Estimated by a model fitted to DFT

formula & space group & case & method & remark & result \\
\hline
diamond cubic Si & Fd-3m & interstitial Cr next to interstitial Fe & ML-predicted HSE06 & - & binding energy (positive if they attract) (Fermi level at the valence band's top) 0.14 eV \\
zinc telluride & - & migration of the tin interstitial, 2+ charge state & ML-estimated r2SCAN & - & migration barrier 1.04 eV \\
HfO2 & Pca21 & C on O's site next to interstitial Fe & surrogate HSE06 & shallow levels aren't counted & transition level above valence band (+4/+2) 2.52 eV \\
HfSiO4 & I41/amd & Sc on Si's site next to interstitial F & ML-estimated HSE06 & - & binding energy (positive if they attract) (between neutral defects) 1.51 eV \\
2H-molybdenum disulfide & P6$_3$/mmc & Li$_\text{Mo}$-La$_\text{Mo}$ pair & surrogate HSE06 & shallow levels aren't counted & transition level above valence band (-1/-2) 0.74 eV \\
ruthenium & - & diffusion of ruthenium-site chlorine via ruthenium vacancies & ML-estimated r2SCAN & - & migration barrier 1.81 eV \\
tetragonal germanium dioxide & - & C$_\text{i}$-As$_\text{Ge}$ pair & ML-HSE06 & shallow levels aren't counted & transition level above valence band (+5/+3) 0.76 eV \\
Cu2O & Pn-3m & Ag on Cu's site next to Ca on Cu's site & ML-estimated HSE06 & - & binding energy (positive if they attract) (Ag_Cu(0) + Ca_Cu(+1) → Ag_Cu–Ca_Cu(+1)) 0.17 eV \\
wurtzite GaN & P63mc & As on Ga's site next to interstitial Ga & estimated HSE06 & shallow levels aren't counted & transition level above valence band (+5/+3) 0.6 eV \\
gallium oxide & C2/m & migration of the chromium interstitial, β-phase, 2+ charge state & ML-estimated r2SCAN & - & migration barrier 0.66 eV \\
gallium phosphide & - & migration of the germanium interstitial, 2+ charge state & ML-r2SCAN & - & migration barrier 1.23 eV \\
Si3N4 & P63/m & Te migration by the vacancy mechanism, β-phase, on N's site, paired with a vacancy of N, charge +2 & surrogate r2SCAN & - & migration barrier 4.95 eV \\
A-lanthanum oxide & - & Cu$_\text{La}$-C$_\text{O}$ pair & ML-estimated HSE06 & - & binding energy (positive if they attract) (Fermi level at the conduction band's bottom) 0.06 eV \\
anatase (titanium dioxide) & - & Na$_\text{i}$-Ga$_\text{Ti}$ pair & estimated HSE06 & shallow levels aren't counted & transition level above valence band (+1/0) 0.66 eV \\
rhombohedral LaAlO3 & R-3c & Lu on Al's site next to interstitial Cl & ML-estimated HSE06 & - & binding energy (positive if they attract) (Lu_Al(0) + Cl_i(+1) → Lu_Al–Cl_i(+1)) 0.41 eV \\
wurtzite ZnO & P63mc & Ag on Zn's site next to interstitial K & estimated HSE06 & - & binding energy (positive if they attract) (Ag_Zn(0) + K_i(+1) → Ag_Zn–K_i(+1)) 0.34 eV \\